| formula | method | remark | E_form [eV atom⁻¹] |
|---|---|---|---|
| a-SiO2-ZrO2-Lu2O3 (42.3 mol% ZrO2 and 5.8 mol% Lu2O3, balance SiO2) | ML-r²SCAN+rVV10 | a learned potential made the glass | -3.3 |
| amorphous Si₂₁.₉B₁₆.₅O₄₈.₁N₁₃.₆ | ML-r²SCAN+rVV10 | a learned potential made the glass | -2.3 |
| amorphous Fe51P19Si15Ta15 | ML-r2SCAN | a learned potential made the glass | -0.2 |
| amorphous Ti21Cu79 | ML-r2SCAN | a learned potential made the glass | 0.0 |
| amorphous Al54Si31Y15 oxynitride with 16% N | ML-r²SCAN+rVV10 | a learned potential made the glass | -2.9 |
| amorphous SiC₀.₈₄₆N₀.₇₁₈ (2.489 g/cm3) | ML-r²SCAN+rVV10 | a learned potential made the glass | -0.2 |
| amorphous W62Co38 | ML-r2SCAN | a learned potential made the glass | 0.3 |
| amorphous Fe75B18Ni7 | ML-r2SCAN | a learned potential made the glass | 0.0 |